# A fitted model's guesses for possibly hypothetical materials

Task: estimate the ML-r²SCAN with HSE06's shift result for amorphous B56Ta27Ni17 oxide (remark: a learned potential made the glass; this method failed a lab check).
Answer: estimated Tauc gap 4.98 eV

Q: What does ML-r²SCAN with HSE06's shift give for amorphous Zr45La24Y16Hf15 oxide (remark: a learned potential made the glass; this method failed a lab check)?
A: The estimated Tauc gap is 5.26 eV.

Q: What does ML-r²SCAN with HSE06's shift give for amorphous Si₀.₆B₀.₂₅Al₀.₁₅O₁.₃₅N₀.₃ (remark: a learned potential made the glass; this method failed a lab check)?
A: The estimated Tauc gap is 5.96 eV.

Task: estimate the ML-r²SCAN with HSE06's shift result for amorphous Hf54Si24Al22 oxide (remark: a learned potential made the glass; this method failed a lab check).
Answer: estimated Tauc gap 5.80 eV

Q: What does ML-r²SCAN with HSE06's shift give for amorphous Te16S84 (remark: a learned potential made the glass; this method failed a lab check)?
A: The estimated Tauc gap is 1.62 eV.

Q: What does ML-r²SCAN with HSE06's shift give for amorphous Zr₅₄In₃₀Sb₁₆ (remark: a learned potential made the glass; this method failed a lab check)?
A: The estimated Tauc gap is 2.28 eV.

Q: What does ML-r²SCAN with HSE06's shift give for amorphous ZrO₂-Ta₂O₅-TiO₂ (19.1 mol% TiO₂ and 12.4 mol% Ta₂O₅, balance ZrO₂) (remark: a learned potential made the glass; this method failed a lab check)?
A: The estimated Tauc gap is 4.47 eV.

Q: What does ML-r²SCAN with HSE06's shift give for amorphous Ge31Ga26S21Se22 (remark: a learned potential made the glass; this method failed a lab check)?
A: The estimated Tauc gap is 1.00 eV.

Q: What does ML-r²SCAN with HSE06's shift give for amorphous Nb₀.₇₆Si₀.₁₅Al₀.₀₉O₂.₀₃N₀.₂ (remark: a learned potential made the glass; this method failed a lab check)?
A: The estimated Tauc gap is 3.85 eV.

Q: What does ML-r²SCAN with HSE06's shift give for amorphous Hf42Sc31Al27 oxide (remark: a learned potential made the glass; this method failed a lab check)?
A: The estimated Tauc gap is 5.59 eV.

Task: estimate the ML-r²SCAN with HSE06's shift result for amorphous HfO₂-ZrO₂-Al₂O₃ (28.1 mol% ZrO₂ and 8.1 mol% Al₂O₃, balance HfO₂) (remark: a learned potential made the glass; this method failed a lab check).
Answer: estimated Tauc gap 5.34 eV

Task: estimate the ML-r²SCAN with HSE06's shift result for amorphous Si₀.₇₇Ti₀.₂₃O₀.₃₅N₁.₁ (remark: a learned potential made the glass; this method failed a lab check).
Answer: estimated Tauc gap 3.34 eV

Q: What does ML-r²SCAN with HSE06's shift give for amorphous Se₇₇As₁₈La₅ (remark: a learned potential made the glass; this method failed a lab check)?
A: The estimated Tauc gap is 1.51 eV.

Q: What does ML-r²SCAN with HSE06's shift give for amorphous Ag8Ga9S83 (remark: a learned potential made the glass; this method failed a lab check)?
A: The estimated Tauc gap is 1.55 eV.

Q: What does ML-r²SCAN with HSE06's shift give for amorphous Si₀.₉Al₀.₁O₀.₂₁N₁.₁₆ (remark: a learned potential made the glass; this method failed a lab check)?
A: The estimated Tauc gap is 4.72 eV.

Q: What does ML-r²SCAN with HSE06's shift give for amorphous Zn54Si40Al6 oxide (remark: a learned potential made the glass; this method failed a lab check)?
A: The estimated Tauc gap is 3.91 eV.